# A fitted model's guesses for possibly hypothetical materials (not first-principles results)

ML-r²SCAN predicts that FeSc2Ge6S11 [No. 6] has a high-frequency relative permittivity of 10.